We used a machine-learned model to estimate what the named method would give for every value below; these are not calculations or measurements. Some random noise has been added.

For Ba on Si's site next to Sb on Si's site in diamond cubic Si (Fd-3m), the binding energy (positive if they attract) (between neutral defects) expected from surrogate HSE is 1.9 eV.
Surrogate HSE capture energy (drop in energy on adding one neutral interstitial to the neutral cluster) for a single sulfur interstitial trapped by the dopant-decorated vacancy NV in diamond-cubic Ge (Fd-3m): 3.9 eV.
For antimony on a lattice site paired with cobalt on a lattice site (Sb(Ge)–Co(Ge)) in α-germanium, surrogate HSE gives the binding energy (neutral defects, energy cost of separating the pair) as about 1.45 eV.
We consider the (Sc(Si)–Ptᵢ) defect complex in zinc-blende Si₀.₅Ge₀.₅ (F4̄3m, #216, an ordered alloy), for which the surrogate HSE Eb (> 0 is attractive) for neutral pair from neutral constituents is 2.40 eV.
The entry for a vacancy with three Bi on neighbouring lattice sites in Si with interstitial ruthenium attached (remark: all defects neutral) records the surrogate HSE stepwise interstitial binding energy as about 1.4 eV.
Result for an interstitial chromium atom complexed with an interstitial titanium atom in diamond-cubic Ge (Fd-3m, cubic), surrogate HSE level, association energy (neutral defects, energy released on pairing): 1.6 eV.
If surrogate HSE is used for Ga on Ge's site next to interstitial Ta in zinc-blende SiGe (F-43m, an ordered alloy), the resulting binding energy (positive if they attract) (between neutral defects) is about 1.5 eV.
According to surrogate HSE, the binding energy for neutral pair from neutral constituents (positive if bound) for a complex of a Li dopant on a Si site and a W dopant on a Si site in zinc blende Si0.5Ge0.5 (F-43m, ordered alloy) equals about 0.76 eV.
For a complex of C at an interstitial site and S at an interstitial site in α-Ge, surrogate HSE gives the pair binding energy for neutral pair from neutral constituents (> 0 is attractive) as 1.5 eV.
Here the binding energy (positive if they attract) (between neutral defects) for interstitial Cu next to interstitial Ru in zinc-blende SiGe (F-43m, an ordered alloy) is given by surrogate HSE as 0.6 eV.
